Estimates, from a fitted model

For each compound: ML-estimated Debye temperature [K]; ML-estimated enthalpy of formation [eV/atom]; ML-estimated indentation hardness [GPa]; ML-estimated polycrystalline bulk modulus [gigapascals]
MgN$_{2}$ | 573, -0.31, 6.1, 90
P21/c KLiH3C2NF4 | 318, -1.6, 1.37, 20
Ir$_{0.8}$Mo$_{0.2}$ (Fm-3m, No. 225) | 415, -0.20, 5.9, 340
AuCaMg | 221, -0.59, 2.68, 52
Li$_{2}$Mn$_{3}$O$_{12}$Se$_{4}$ | 336, -1.5, 2.60, 45
KAu$_{0.42}$Ge$_{3.58}$ | 233, -0.18, 2.85, 42
CaTe2As2 | 203, -0.70, 1.61, 34
RhAsSe | 377, -0.67, 10.9, 150
Bi1.84Zn0.16Se3 | 170, -0.34, 1.18, 42
Bi$_{2}$SmZn$_{2}$ | 183, -0.44, 1.84, 52
Na$_{3}$CdAs$_{0.4}$Sb$_{0.6}$Se$_{4}$ | 185, -0.9, 1.32, 27
CaCr$_{2}$P$_{2}$ | 385, -0.78, 5.3, 80
TiNbZrN3 | 665, -1.6, 18.4, 280
CeFeGe (P4/nmm, No. 129) | 264, -0.57, 6.2, 72
Ga0.99Al0.01 | 313, -0.06, 2.58, 61
B$_{4}$Ga$_{3}$N$_{9}$ | 622, -0.68, 14.3, 120
MgSi$_{2}$Tb$_{2}$ | 390, -0.76, 6.3, 80
Ag$_{2}$Bi$_{2}$O$_{4}$S$_{2}$Y | 237, -1.4, 2.21, 61
CsInNS | 182, -0.56, 2.14, 35
AlBMn$_{2}$ (Fm-3m, No. 225) | 599, -0.33, 8.9, 150
AlCMn$_{2}$ (P6$_{3}$/mmc, No. 194) | 595, -0.19, 7.0, 140
CoGa$_{8}$In$_{2}$ | 256, -0.11, 2.87, 67
Nb0.63Sc0.37 | 238, -0.03, 2.36, 110
NbRhSb | 253, -0.48, 5.1, 160